At the ML-r2SCAN+rVV10 level, monolayer α-In₂Se₃ (tetrahedral In down) in contact with Ni(100) shows a W_ad (unrelaxed) of 3.6 J/m2.

According to ML-r2SCAN+rVV10, monolayer PtS₂ in contact with Co(101̄0) has a W_ad (unrelaxed) of 2.1 J/m2.

According to ML-r2SCAN+rVV10, monolayer GaSe in contact with Ag(100) has a W_ad (unrelaxed) of 0.5 J/m2.

According to ML-r2SCAN+rVV10, monolayer MoSSe (Se side down) in contact with In(101) has a W_ad (unrelaxed) of 0.4 J/m2.

At the ML-r2SCAN+rVV10 level, monolayer ZrNCl in contact with NbSe₂ shows a W_ad (unrelaxed) of 0.2 J/m2.

At the ML-r2SCAN+rVV10 level, monolayer InSe in contact with As(0001) shows a W_ad (unrelaxed) of 0.2 J/m2.

According to ML-r2SCAN+rVV10, monolayer SnO in contact with Pt(110) has a W_ad (unrelaxed) of 3.0 J/m2.

At the ML-r2SCAN+rVV10 level, monolayer arsenene in contact with Pd(100) shows a W_ad (unrelaxed) of 2.2 J/m2.

According to ML-r2SCAN+rVV10, monolayer PbI₂ in contact with RhTe₂ has a W_ad (unrelaxed) of 0.2 J/m2.

According to ML-r2SCAN+rVV10, monolayer ZrNCl in contact with Re(0001) has a W_ad (unrelaxed) of 0.5 J/m2.

According to ML-r2SCAN+rVV10, monolayer MoSe₂ in contact with AuAl₂(111) has a W_ad (unrelaxed) of 0.6 J/m2.

At the ML-r2SCAN+rVV10 level, monolayer BiOI in contact with Zn(0001) shows a W_ad (unrelaxed) of 0.3 J/m2.

At the ML-r2SCAN+rVV10 level, monolayer WSSe (S side down) in contact with Sb(0001) shows a W_ad (unrelaxed) of 0.2 J/m2.

At the ML-r2SCAN+rVV10 level, monolayer WSe₂ in contact with HfSiS shows a W_ad (unrelaxed) of 0.3 J/m2.

At the ML-r2SCAN+rVV10 level, monolayer HfSe₂ in contact with Bi(011̄2) shows a W_ad (unrelaxed) of 0.3 J/m2.

According to ML-r2SCAN+rVV10, monolayer GaSe on ZrN(100) has a W_ad (unrelaxed) of 1.2 J/m2.

According to ML-r2SCAN+rVV10, monolayer HfSe₂ in contact with Ta₂Se has a W_ad (unrelaxed) of 0.4 J/m2.

According to ML-r2SCAN+rVV10, monolayer BiOI on WSi2(110) has a W_ad (unrelaxed) of 0.6 J/m2.

According to ML-r2SCAN+rVV10, monolayer BiOCl in contact with graphite has a W_ad (unrelaxed) of 0.2 J/m2.

At the ML-r2SCAN+rVV10 level, monolayer Sb₂Te₃ in contact with Td-MoTe₂ shows a W_ad (unrelaxed) of 0.3 J/m2.

According to ML-r2SCAN+rVV10, monolayer InSe in contact with TiTe₂ has a W_ad (unrelaxed) of 0.3 J/m2.

At the ML-r2SCAN+rVV10 level, monolayer GaSe in contact with Ca₂N shows a W_ad (unrelaxed) of 1.5 J/m2.

At the ML-r2SCAN+rVV10 level, monolayer Bi₂Se₃ in contact with Sc(0001) shows a W_ad (unrelaxed) of 5.7 J/m2.

According to ML-r2SCAN+rVV10, monolayer ZrSe3 on Ni(111) has a W_ad (unrelaxed) of 1.9 J/m2.